Machine-learning estimates, not calculations

At the estimated r2SCAN level, As migration by the vacancy mechanism in Al (Fm-3m) (fcc, on Al's site, paired with a vacancy of Al) shows a migration barrier of 0.83 eV.
At the surrogate HSE06 level, interstitial H next to Mo occupying one Hf site in polar orthorhombic HfO2 shows a fixed-charge binding energy for Mo_Hf(0) + H_i(-1) → Mo_Hf–H_i(-1) of 0.29 eV.
According to ML-estimated HSE06, the Ag_Ga-Zn_Ga pair in wurtzite GaN (remark: shallow levels aren't counted) has a +1/0 ionization level above the VBM of 0.14 eV.
At the ML-estimated HSE06 level, a single Li interstitial immediately neighbouring one As atom in place of a host Cu atom in cuprite Cu2O (remark: shallow levels aren't counted) shows a ε(+2/+1) − E_V of 0.31 eV.
According to ML-estimated HSE06, Fe on Ga's site next to a vacancy of Ga in zinc-blende GaAs (F-43m) (remark: shallow levels aren't counted) has an energy of the +1/0 transition above the valence band top of 0.07 eV.
According to ML-predicted r2SCAN, vacancy-assisted Cl on C sites (with V_C) [0] in SiC (P63mc) (4H) has a migration enthalpy of 3.54 eV.
According to estimated HSE06, the Se_Si-Co_i complex in diamond cubic Si (Fd-3m) (remark: shallow levels aren't counted) has a +2/+1 level relative to the VBM of 0.12 eV.
According to ML-HSE06, interstitial C next to interstitial vanadium (V, which isn't a vacancy) in β-Ga2O3 (C2/m) (remark: shallow levels aren't counted) has a transition level ε(3+/2+) measured down from the CBM of 1.74 eV.
According to surrogate HSE06, the nearest-neighbour configuration of Y on the Al sublattice and an extra Al atom between lattice sites in alpha-Al2O3 (R-3c) has a binding energy of the +1 complex of 0.69 eV.
At the surrogate HSE06 level, the Fe_Hf-S_O pair in HfZrO4 (Pc) (an ordered alloy) (remark: shallow levels aren't counted) shows a transition level for +3/+1 relative to the VBM of 1.85 eV.
According to surrogate r2SCAN, As on interstitial sites, q = -1 in YOF (rhombohedral) has a migration barrier of 1.65 eV.
According to surrogate HSE06, a K atom at an interstitial site beside S in place of one C atom in diamond has a binding energy evaluated at mid-gap of -0.33 eV.